Estimates, from a fitted model

Columns: ML-estimated longitudinal sound speed [km·s⁻¹]; ML-estimated melting point [kelvins]; ML-estimated thermal conductivity [W/(m K)]; ML-estimated atomic volume [Å³]
Hf2InN, 4.77 2319 23.0 16.5
PbBe2O4, 6.1 1586 7.4 10.1
MgO6Sr2Te, 6.5 2179 3.50 12.4
Na2Si2Mn2Se7, 3.29 1015 1.34 26
CuBaSb, 3.91 1342 2.58 29
GeHf3C2, 5.4 2913 28.4 14.5
ZnPtBr4, 2.23 612 1.13 29
FeNb3C2, 7.0 2300 13.7 12.6
Mo2Eu (Fd-3m, no. 227), 4.18 1700 16.8 20
CoZrAs, 5.9 1954 7.8 15.2
Nb4BSe8, 4.31 1664 1.50 20
Sr3Sb2, 3.57 1695 1.31 37
Cu0.25Tl0.75InTe2, 2.57 864 0.433 32
Zn2.99Y0.01Sb1.5Bi0.5, 3.38 864 1.36 24
Pb3S, 2.35 726 11.3 29
CuCdAlSe3, 4.22 1315 1.42 24
NaNb2P3S12, 3.52 954 1.59 24
PS2, 3.47 659 4.19 24
BIr, 4.98 1915 35.4 10.3
Cr0.9Mo0.1, 6.6 2108 41.3 12.3
BiInTe3 (R-3, no. 148), 2.69 866 0.59 33
Ge4O, 4.14 794 6.4 20
CoCrZr, 5.4 1585 10.9 14.8
AgEuLa3Sb4, 3.62 1705 1.03 32